Provenance: each value below was estimated by a machine-learned model emulating the named method, and none was calculated or measured. Some random noise has been added.

Evaluating the relaxed film-substrate work of separation for the Pd(001)/ZrO₂(110) (polar orthorhombic hafnia structure) interface after the addition of an amount of carbon equivalent to 0.31 ML (remark: not checked against measurements) with ML-estimated DFT (r2SCAN) gives 1.2 J/m².
[ML-estimated r²SCAN+rVV10] The relaxed work of separation (impurity left on the energetically preferred surface) for the Sr(001)-on-YSi(010) (CrB type) interface carrying chlorine at a dose of 7.1e14 cm^-2 (remark: this method has passed no lab check, and failed one on pairs that react) is 0.7 J/m².
The ML-estimated r²SCAN+rVV10 functional places the relaxed separation energy per unit area for the In(101)/B-terminated Mo₂B(001) (CuAl2 type) junction incorporating 8.2 magnesium atoms per square nanometre (remark: this method has passed no lab check, and failed one on pairs that react) at about 1.9 J/m².
Estimated work of adhesion (energy per area to part the interface into relaxed surfaces, leaving the impurity where the energy is lower) for the Au(001)-on-Ga₂O₃(010) (β-gallia structure) interface carrying 10.9 atoms/nm² of carbon (remark: not checked against measurements) (ML-estimated DFT (r2SCAN)): 0.3 J/m².
Entry for the Na(110)/OsB₂(110) (ruthenium diboride type) stack with oxygen at a coverage of 2/3 ML between the layers (remark: this method has passed no lab check, and failed one on pairs that react): ML-estimated r²SCAN+rVV10 interfacial work of separation = 2.0 J/m².
ML-estimated r²SCAN+rVV10 | TiN(001) on WSi₂(001) (molybdenum disilicide type) with 12.2 nitrogen atoms per square nanometre between them (remark: this method has passed no lab check, and failed one on pairs that react) | relaxed interfacial work of separation | 0.4 J/m²
